ML estimates for materials that may not exist:

compound, space group, case, theory, lattice thermal conductivity κL [W m-1 K-1]
Cu2FeGaS4, No. 121, absolute temperature 300 K, ML-r²SCAN, 12.5
SbOF2, No. 15, absolute temperature 300 K, ML-r²SCAN+rVV10, 2.39
CuAlO(VO4), No. 14, absolute temperature 300 K, ML-r²SCAN, 5.7
ScTaO4, No. 50, absolute temperature 300 K, ML-r²SCAN, 10.2
zircon-type TmVO4, -, absolute temperature 300 K, ML-r²SCAN, 7.5
AgP2, No. 14, absolute temperature 300 K, ML-r²SCAN, 1.18
Mg3FeO4, P2/c, at 300 K, ML-r²SCAN+U, 16.5
Er3Si2S8I, C2/c, at 300 K, ML-r²SCAN, 0.70
InAl3O8, No. 166, absolute temperature 300 K, ML-r²SCAN+U+rVV10, 14.0
AgCu2SbS4, No. 121, absolute temperature 300 K, ML-r²SCAN, 1.45
Mg3CoO4, P2/c, at 300 K, ML-r²SCAN+U, 19.9
LiPrW2O8, No. 13, absolute temperature 300 K, ML-r²SCAN, 1.62